Estimated by a model fitted to DFT

| compound | theory | remark | work of separation [J/m²] |
|---|---|---|---|
| R-3m Bi(0001) on Fm-3m Co2MnGa(110) | ML-estimated r2SCAN+rVV10 | - | 1.24 |
| orthorhombic antiperovskite Ba3GeO(010)/cubic BaO(100) interface | ML-estimated r2SCAN+rVV10 | - | 0.68 |
| trigonal TiTe2(0001)/rhombohedral Sb2Te2Se(0001) interface | ML-estimated r2SCAN+rVV10 | this method failed a lab check: work of separation | 0.25 |
| tetragonal ThOTe(001)/rhombohedral RbLaSe2(10-14) interface | ML-estimated r2SCAN+rVV10 | - | 0.31 |